Surrogate-model predictions

AlSb(110) with a Zn(0001) overlayer by estimated r2SCAN+rVV10 (remark: this method failed a lab check: work of separation) -> separation work 0.78 J/m2
CuGaS₂(101) with a BaSnF₆(11-20) overlayer by estimated r2SCAN+rVV10 -> separation work 0.34 J/m2
TaB(010) with a Mo₃Ge(100) overlayer by estimated r2SCAN+rVV10 -> separation work 5.19 J/m2
InAs(110) with a SmRh(111) overlayer by estimated r2SCAN+rVV10 (remark: this method failed a lab check: work of separation) -> separation work 2.18 J/m2
HgIn(01-12) with a bcc W(110) overlayer by estimated r2SCAN+rVV10 -> separation work 2.66 J/m2
LaPd₃(100) with a WC(10-11) overlayer by estimated r2SCAN+rVV10 -> separation work 3.7 J/m2
SiO₂(100) [P4₁2₁2] with a SrZn₂As₂(10-11) overlayer by estimated r2SCAN+rVV10 -> separation work 1.74 J/m2
ZrB₂(10-11) with a HfN(100) overlayer by estimated r2SCAN+rVV10 -> separation work 2.65 J/m2
Co(0001)/LaAlO₃(10−14) interface by estimated r2SCAN+rVV10 (remark: this method failed a lab check: a work of adhesion's change between two substrates) -> ideal work of separation (W_sep) 1.36 J/m2
Ag₃PSe₄(010) with a NiB(111) overlayer by estimated r2SCAN+rVV10 (remark: this method failed a lab check: work of separation) -> separation work 0.94 J/m2
Li(110)/AlN(10−10) interface by estimated r2SCAN+rVV10 (remark: this method failed its lab check) -> ideal work of separation (W_sep) 1.65 J/m2
Au(111) with an YCu₅(0001) overlayer by estimated r2SCAN+rVV10 -> separation work 3.34 J/m2
HfB₁₂(110) with a NdPt₂(100) overlayer by estimated r2SCAN+rVV10 -> separation work 4 J/m2
Pm-3m YAg(110) on Pnma Cr3C(010) by estimated r2SCAN+rVV10 -> separation work 3.53 J/m2
NaCl(100) with a Zr₅Al₃C(10-10) overlayer by estimated r2SCAN+rVV10 (remark: this method failed a lab check: work of separation) -> separation work 0.38 J/m2
MgGeP₂(110) with a Ni₃P(101) overlayer by estimated r2SCAN+rVV10 (remark: this method failed a lab check: work of separation) -> separation work 2.18 J/m2
orthorhombic BaTiO₃(100) with a Ni₅Ge₃(100) overlayer by estimated r2SCAN+rVV10 (remark: this method failed a lab check: work of separation) -> separation work 1.54 J/m2
Fm-3m Pt(100) on P63/mmc ScTe(10-10) by estimated r2SCAN+rVV10 -> separation work 2.65 J/m2
B₆P(10-11) with a ScNiSb(110) overlayer by estimated r2SCAN+rVV10 -> separation work 2.73 J/m2
Fm-3m Pt(111) on I4/mcm Ta5Ge3(110) by estimated r2SCAN+rVV10 -> separation work 5.42 J/m2
ZnSe(111)A with a Sc₅Ge₃(0001) overlayer by estimated r2SCAN+rVV10 (remark: this method failed a lab check: work of separation) -> separation work 2.17 J/m2
LiGa(111) with a fcc Co(111) overlayer by estimated r2SCAN+rVV10 -> separation work 2.5 J/m2
Ti₂O₃(11-20) with a K(110) overlayer by estimated r2SCAN+rVV10 -> separation work 0.61 J/m2
Ba₂ZnN₂(101) with a CuMnAs(100) overlayer by estimated r2SCAN+rVV10 (remark: this method failed a lab check: work of separation) -> separation work 0.66 J/m2